Estimates for ideal, clean interfaces

Compound	Method	Remark	Work of separation [J/m²]
cadmium(0001) in contact with potassium bromide (001)	ML-estimated r2SCAN+rVV10	this method failed a lab check: a work of adhesion's change between two substrates	0.3
cubic Ba3SnO(110)/hexagonal zirconium(0001) junction	ML-estimated r2SCAN+rVV10	-	1.28